Surrogate-model predictions

| Compound | Functional | Remark | Result |
|---|---|---|---|
| indium (101) (I4/mmm) on Ir₃Si (110) (I4/mcm) | ML-r2SCAN+rVV10 | - | work of interfacial separation 3.6 J/m^2 |
| Ta₂Ni (211) (I4/mcm) on potassium chloride (100) (Fm-3m) | ML-r2SCAN+rVV10 | this method failed a lab check: work of separation | work of interfacial separation 0.6 J/m^2 |
| Zr₂InN (0001) (P6₃/mmc) on platinum digermanide (110) (Pnnm) | ML-r2SCAN+rVV10 | - | work of interfacial separation 3.5 J/m^2 |
| niobium phosphide (001) (I4₁md) on Sr₄P₂O (110) (I4/mmm) | ML-r2SCAN+rVV10 | this method failed a lab check: work of separation | work of interfacial separation 1.2 J/m^2 |
| P-3m1 PtSe2(0001) on F-43m AgI(110) | ML-r2SCAN+rVV10 | this method failed a lab check: work of separation | work of interfacial separation 0.2 J/m^2 |
| palladium tetrafluoride (100) (Fdd2) on gallium fluoride (10-14) (R-3c) | ML-r2SCAN+rVV10 | - | work of interfacial separation 1 J/m^2 |
| ditantalum boride (101) (I4/mcm) on Pt₂Si₃ (10-10) (P6₃/mmc) | ML-r2SCAN+rVV10 | - | work of interfacial separation 4.2 J/m^2 |
| P4/mmm MnAl(201) on P-6m2 WC(11-20) | ML-r2SCAN+rVV10 | - | work of interfacial separation 3.8 J/m^2 |
| tungsten monoboride (001) (I4₁/amd) on platinum (100) (Fm-3m) | ML-r2SCAN+rVV10 | - | work of interfacial separation 4.8 J/m^2 |
| O-terminated delafossite-structured PtCoO₂ (01−11)/beryllium (0001) interface | ML-r2SCAN+rVV10 | this method has passed no lab check, and failed one on pairs that react | work of separation (WoS) 3.4 J/m^2 |
| R-3m MoB2(10-11) on C2/m MgV2O6(10-1) | ML-r2SCAN+rVV10 | this method failed a lab check: work of separation | work of interfacial separation 2 J/m^2 |
| AuZn (100) (Pm-3m) on holmium monosulfide (100) (Fm-3m) | ML-r2SCAN+rVV10 | - | work of interfacial separation 1.7 J/m^2 |
| Y₄C₅ (100) (Pbam) on zirconium triselenide (101) (P2₁/m) | ML-r2SCAN+rVV10 | this method failed a lab check: work of separation | work of interfacial separation 2.2 J/m^2 |
| Fm-3m Fe3Al(111) on Pm-3m VTc(111) | ML-r2SCAN+rVV10 | - | work of interfacial separation 6.3 J/m^2 |
| Fm-3m TbTe(100) on I-42d ZnSnSb2(100) | ML-r2SCAN+rVV10 | this method failed a lab check: work of separation | work of interfacial separation 0.8 J/m^2 |
| thorium (111) (Fm-3m) on sodium arsenide (0001) (P6₃/mmc) | ML-r2SCAN+rVV10 | this method failed a lab check: work of separation | work of interfacial separation 0.6 J/m^2 |
| yttrium disilicide (101) (I4₁/amd) on germanium telluride (110) (Fm-3m) | ML-r2SCAN+rVV10 | this method failed a lab check: work of separation | work of interfacial separation 1 J/m^2 |
| P21/m Nb2Se3(10-1) on R-3 Mo3Te4(10-11) | ML-r2SCAN+rVV10 | - | work of interfacial separation 0.4 J/m^2 |
| Cu₆Sn₅ (110) (C2/c) on zirconium trialuminide (001) (I4/mmm) | ML-r2SCAN+rVV10 | - | work of interfacial separation 2.4 J/m^2 |
| Re(0001) on BaSO4(100) (baryte structure) | ML-r2SCAN+rVV10 | this method failed a lab check: a work of adhesion's change between two substrates | work of separation (WoS) 0.7 J/m^2 |
| BaNbO₃ (110) (Pm-3m) on Mo₃Te₄ (01-12) (R-3) | ML-r2SCAN+rVV10 | - | work of interfacial separation 1 J/m^2 |
| Fm-3m TiN(100) on Pm-3m BaMoO3(111) | ML-r2SCAN+rVV10 | - | work of interfacial separation 2.2 J/m^2 |
| W(110) on LaInO3(010) (orthorhombic perovskite structure) | ML-r2SCAN+rVV10 | this method failed a lab check: a work of adhesion's change between two substrates | work of separation (WoS) 2.9 J/m^2 |
| S-terminated 211 MAX-structured Ti₂SC (0001)/aluminum (001) interface | ML-r2SCAN+rVV10 | this method has passed no lab check, and failed one on pairs that react | work of separation (WoS) 1.7 J/m^2 |